* amorphous Sc$_{2}$O$_{3}$-HfO$_{2}$-La$_{2}$O$_{3}$ (29.3 mol% Sc$_{2}$O$_{3}$ and 21.1 mol% La$_{2}$O$_{3}$, balance HfO$_{2}$): ML-r2SCAN+rVV10 (remark: a learned potential made the glass) Young's modulus (Y) 118 GPa
* amorphous Mg75B16H9 at 2.249 g/cm³: ML-r2SCAN+rVV10 (remark: a learned potential made the glass) Young's modulus (Y) 58 GPa
* amorphous Co$_{67}$B$_{24}$Si$_{9}$: ML-r2SCAN (remark: a learned potential made the glass; the modulus is about 15% above a fully relaxed glass's) Young's modulus (Y) 197 GPa
* amorphous Cu$_{70}$W$_{18}$Si$_{8}$Ni$_{4}$: ML-r2SCAN (remark: a learned potential made the glass; the modulus is about 15% above a fully relaxed glass's) Young's modulus (Y) 115 GPa
* amorphous Sn$_{0.47}$In$_{0.41}$Zn$_{0.12}$O$_{1.675}$: ML-r2SCAN+rVV10 (remark: a learned potential made the glass) Young's modulus (Y) 117 GPa
* amorphous Se$_{57}$Ge$_{22}$Sb$_{21}$: ML-r2SCAN+rVV10 (remark: a learned potential made the glass) Young's modulus (Y) 21 GPa
* amorphous Zn66Ta22Bi12 oxide: ML-r2SCAN+rVV10 (remark: a learned potential made the glass) Young's modulus (Y) 82 GPa
* amorphous Si40Co35Al25 oxide: ML-r2SCAN+rVV10 (remark: a learned potential made the glass) Young's modulus (Y) 81 GPa
* amorphous La$_{2}$O$_{3}$-MgO-SiO$_{2}$ (35.7 mol% SiO$_{2}$ and 27.4 mol% La$_{2}$O$_{3}$, balance MgO): ML-r2SCAN+rVV10 (remark: a learned potential made the glass) Young's modulus (Y) 88 GPa
* amorphous HfO$_{2}$-Ta$_{2}$O$_{5}$-SiO$_{2}$ (32 mol% SiO$_{2}$ and 18.3 mol% Ta$_{2}$O$_{5}$, balance HfO$_{2}$): ML-r2SCAN+rVV10 (remark: a learned potential made the glass) Young's modulus (Y) 97 GPa
* amorphous ZnO-SiO$_{2}$-WO$_{3}$ (38 mol% SiO$_{2}$ and 17 mol% WO$_{3}$, balance ZnO): ML-r2SCAN+rVV10 (remark: a learned potential made the glass) Young's modulus (Y) 61 GPa
* amorphous Co$_{79}$B$_{19}$Ni$_{2}$: ML-r2SCAN (remark: a learned potential made the glass; the modulus is about 15% above a fully relaxed glass's) Young's modulus (Y) 174 GPa
* amorphous Hf60La29N6Ta5: ML-r2SCAN (remark: a learned potential made the glass; the modulus is about 15% above a fully relaxed glass's) Young's modulus (Y) 58 GPa
* amorphous La89P11 oxide: ML-r2SCAN+rVV10 (remark: a learned potential made the glass) Young's modulus (Y) 75 GPa
* amorphous Al$_{2}$O$_{3}$-SiO$_{2}$-HfO$_{2}$ (31.2 mol% SiO$_{2}$ and 27 mol% HfO$_{2}$, balance Al$_{2}$O$_{3}$): ML-r2SCAN+rVV10 (remark: a learned potential made the glass) Young's modulus (Y) 129 GPa
* amorphous Ge$_{54}$Si$_{28}$Te$_{18}$: ML-r2SCAN+rVV10 (remark: a learned potential made the glass) Young's modulus (Y) 68 GPa
* amorphous Ba81Sr19 oxide: ML-r2SCAN+rVV10 (remark: a learned potential made the glass) Young's modulus (Y) 38 GPa
* amorphous TiO$_{2}$-GeO$_{2}$-Al$_{2}$O$_{3}$-La$_{2}$O$_{3}$ (23.3 mol% GeO$_{2}$, 3.2 mol% Al$_{2}$O$_{3}$ and 2.6 mol% La$_{2}$O$_{3}$, balance TiO$_{2}$): ML-r2SCAN+rVV10 (remark: a learned potential made the glass) Young's modulus (Y) 105 GPa
* amorphous C64H16Si14N6 at 2.056 g/cm³: ML-r2SCAN+rVV10 (remark: a learned potential made the glass) Young's modulus (Y) 151 GPa
* amorphous Bi$_{2}$O$_{3}$-doped SiO$_{2}$ (4.2 mol% Bi$_{2}$O$_{3}$): ML-r2SCAN+rVV10 (remark: a learned potential made the glass) Young's modulus (Y) 62 GPa
* amorphous Y$_{0.54}$Al$_{0.46}$O$_{1.5}$: ML-r2SCAN+rVV10 (remark: a learned potential made the glass) Young's modulus (Y) 120 GPa
* amorphous Si$_{0.57}$Y$_{0.43}$O$_{x}$N$_{y}$ (N/(N+O) = 0.73): ML-r2SCAN+rVV10 (remark: a learned potential made the glass) Young's modulus (Y) 149 GPa
* amorphous In$_{0.75}$Zn$_{0.19}$Ga$_{0.06}$O$_{1.405}$: ML-r2SCAN+rVV10 (remark: a learned potential made the glass) Young's modulus (Y) 107 GPa
* amorphous In$_{41}$B$_{24}$N$_{23}$C$_{12}$ (density 2.352 g/cm³): ML-r2SCAN+rVV10 (remark: a learned potential made the glass) Young's modulus (Y) 112 GPa